These calculated values have been blurred a little, so none is exact

Task: estimate the approximate HSE06 result for a defect pair of Zr at the Hf position and Si at the Hf position in polar orthorhombic hafnium oxide (Pca21).
Answer: (+1/0) CTL above the VBM 0.96 eV